Values estimated by a neural network for possibly hypothetical materials

Task: estimate the ML-r²SCAN result for the (100) facet of Ba2Ag2GeP (Cmc21).
Answer: workfunction 2.04 eV

Q: What does ML-HSE06+D3 give for GeSiS4 (I-4) (remark: without LO-TO splitting)?
A: The highest optical phonon frequency at Γ is 539 cm-1.

Task: estimate the ML-r²SCAN+rVV10 with HSE06 band edges result for CaGa2As2(11-20) (R-3m) covered by Hf(0001) (P63/mmc), coincidence cell 3 (remark: this method failed a lab check).
Answer: φ_Bn 0.62 eV

Task: estimate the ML-DD-r²SCANH with spin-orbit coupling result for Na6Ba4TaSbO12 (F222).
Answer: estimated E_gap 5.84 eV

Task: estimate the ML-r²SCAN result for the (011) facet of Zn8SeO7 (Pbca) (from the bulk band edges).
Answer: ionization potential 6.17 eV

Task: estimate the ML-r²SCAN result for MgMnAl4CuAs3 (R3m).
Answer: plasma frequency 2.32 eV

Q: What does ML-PBEsol give for Fe6Pt2C (Fm-3m)?
A: The modulus of rigidity is 79 GPa.

Q: What does ML-r²SCAN+rVV10 with HSE06 band edges give for the Ru(0001)/TiO2-terminated cubic perovskite-structured BaTiO3(001) interface?
A: The φ_Bn is 0.16 eV.

Q: What does ML-r²SCAN give for the (001) surface of PtAu2 (I4/mmm)?
A: The energy of adsorption of CO (r²SCAN meta-GGA) is -0.60 eV.

Task: estimate the ML-r²SCAN with HSE06 band edges result for a phosphorus dopant on a sulfur site (P_S) in Cu2GaBS4 (I-4) (in the growth that favours it most) (remark: further charges may be stable).
Answer: defect formation energy with E_F halfway between the VBM and CBM 0.66 eV

Q: What does ML-r²SCAN give for a PdSi contact to diamond(110)?
A: The interface energy per unit area is 3.92 J m⁻².

Q: What does ML-r²SCAN give for Sc7MnAg4Ge4 (Cmcm)?
A: The plasma frequency is 2.10 eV.